Machine-learning estimates, not calculations

ML-estimated r2SCAN+rVV10 run on cubic HfC(100)/cubic LaMg(100) junction finished: work of interfacial separation = 1.79 J m⁻²
ML-estimated r2SCAN+rVV10 run on Pm-3m CsPbCl3(100) on Fm-3m Na2S(111) finished: work of interfacial separation = 0.46 J m⁻²
ML-estimated r2SCAN+rVV10 run on Fddd TiGe2(111) on P4/nmm LaCuOSe(102) (remark: this method failed a lab check: work of separation) finished: work of interfacial separation = 0.8 J m⁻²
ML-estimated r2SCAN+rVV10 run on delafossite PtCoO2(0001)/tetragonal AlInAs2(100) [zincblende (110)] junction (remark: this method failed a lab check: work of separation) finished: work of interfacial separation = 3.9 J m⁻²